Surrogate-model predictions for possibly hypothetical materials (not first-principles results):

At the ML-r2SCAN+rVV10 level, Pd(111) on top of B-ended ScB2(11−21) (remark: this method failed a lab check) shows a work of separation of 4.43 J/m². At the ML-r²SCAN level, Cu16HfAl12 (space group Fdd2) shows a plasma frequency of 3.96 eV.